Compound  Functional  Remark  Work of adhesion W<sub>ad</sub> for rigid separation [J m-2]
Ni3Be on amorphous HfSiO4 with 7 O/nm² between them  ML-DFT-r2SCAN  a learned potential made the glass  2.08
TiTl on amorphous ZrO2  ML-DFT-r2SCAN  a learned potential made the glass  1.70
crystalline Ti3TaN4 on amorphous HfO2 with 4.5 O/nm² between them  ML-DFT-r2SCAN  a learned potential made the glass  4.66
Ti<sub>3</sub>Pt/a-Al<sub>2</sub>O<sub>3</sub> interface  ML-DFT-r2SCAN  a learned potential made the glass  3.38
W3Cd on amorphous HfO2  ML-DFT-r2SCAN  a learned potential made the glass  1.32
Sc<sub>3</sub>Hf/a-HfO<sub>2</sub> interface  ML-DFT-r2SCAN  a learned potential made the glass  4.22
Ni3Zn on amorphous HfO2  ML-DFT-r2SCAN  a learned potential made the glass  1.66
crystalline Y/a-HfSiO<sub>4</sub> interface, with 2 O/nm² at the interface  ML-DFT-r2SCAN  a learned potential made the glass  3.50
PbV/a-HfO<sub>2</sub> interface, with 2 O/nm² at the interface  ML-DFT-r2SCAN  a learned potential made the glass  1.38
crystalline Ti<sub>3</sub>YN<sub>4</sub>/a-Al<sub>2</sub>O<sub>3</sub> interface, with 7 O/nm² at the interface  ML-DFT-r2SCAN  a learned potential made the glass  4.02
MnMg/a-ZrO<sub>2</sub> interface, with 4.5 O/nm² at the interface  ML-DFT-r2SCAN  a learned potential made the glass  3.29
Pt3Cu on amorphous HfO2 with 7 O/nm² between them  ML-DFT-r2SCAN  a learned potential made the glass  2.22